tristrontium diarsenide [Ia-3, #206] by ML-r²SCAN+rVV10 => B/G 2.5
RaCo2V2O8 [R-3] by ML-r²SCAN+U => B/G 1.8
V4Ga5Ti [P4/mmm, #123] by ML-r²SCAN => B/G 1.7
ordered LaSb0.8As0.2 [I4/mmm, #139] by ML-r²SCAN+rVV10 => B/G 1.7
K4PbPu3O12 [R-3] by ML-r²SCAN => B/G 2.1
Ca4AlCo3Pd3Pt [R-3] by ML-r²SCAN => B/G 2.6
K3Bi [P63/mmc] by ML-r²SCAN+rVV10 => B/G 1.8
Ca2BiWO6 [C2/m] by ML-r²SCAN+U => B/G 2.8